crystal & space group & case & method & remark & defect formation energy of the -1 charge state for EF at the valence band edge [eV] \\
\hline
hexagonal Ge3B3MoS11 & #187 & point defect V_{S}, in the growth regime where the defect forms most readily & ML-r2SCAN+rVV10 with HSE06 band edges & further charges may be stable & 2.89 \\
MgCdSe2 & P3m1 & interstitial H, in the growth that favours it most & ML-r2SCAN+rVV10 with HSE06 band edges & further charges may be stable & 3.74 \\
rhombohedral RbPt2S3 & #166 & point defect F_{S}, in the growth regime where the defect forms most readily & ML-r2SCAN with HSE06 band edges & further charges may be stable & 3.91 \\
tetragonal ordered Mg0.25Hg0.5Cd0.25Te & #121 & point defect Se_{Te}, in the growth regime where the defect forms most readily & ML-r2SCAN+rVV10 with HSE06 band edges & further charges may be stable & 2.13 \\